Task: estimate the ML-HSE06 result for a monoclinic Rb2PaF7(301) slab (C2/c) (from the bulk band edges).
Answer: IP 9.70 eV

Q: What does ML-r²SCAN give for an orthorhombic PdZn5(001) slab (Pmmn)?
A: The workfunction is 4.37 eV.